Estimates, from a fitted model

ML-estimated band gap [eV]:
Lu2HgSe4 (Fd-3m): 1.24
Nd₃GaS₆: 2.51
Cu₀.₈₉₂Ga₅.₄₅₃In₀.₀₅Se₇.₆₀₅: 1.91
NaEuO₂: 3.54
Er₂Te₀.₀₆S₂.₉₄: 2.52
Cd₀.₀₅In₀.₉₅Te₀.₁As₀.₉: 0.54
Cd₃Fe₂F₁₂: 3.95
TlInSnS4: 2.00
Ga₂Te₂Se₃Ge₂: 1.27
SrHfO₂.₉₂S₀.₀₈: 5.58
Rb2Sm2Ti3O10: 3.39
CsIn(ZrSe₃)₂: 1.52
Ru₀.₉₇Rh₀.₀₃Se₂: 0.82
Cu₀.₃₅₆Ag₁.₄₂₄Se: 0.61
KTaNa₂Se₄: 2.50
triclinic Br₃H₁₂O₁₅Pr (P1̄): 4.97
Ag2BeSiTe4: 1.84
Ir0.8Ru0.2S2: 0.71
Li₀.₅₄La₀.₄₆TiO₃: 3.54
Ho1.8Er0.2S3: 2.43
ScTa₁.₉₄Sb₀.₀₆NO₅: 2.60
VZrS₃: 0.57
Ag₆PBrO₅: 2.08
La₀.₈B₀.₂N: 1.95
RbNi₂BCl₂O₃: 3.64
Zn6CoC2N7: 2.92
Se₀.₆₆Te₀.₃₄: 1.18
Ba₃Bi₄Se₉: 0.66
rhombohedral Al₃.₆₈Ga₀.₃₂C₃ (R3̄m): 2.28
Ge₀.₀₆Si₀.₉₄C: 2.83
Cu₀.₇Na₃.₃MgSi₂Se₆: 2.49
Zr1.8Hf0.2SN2 (P-3m1): 2.78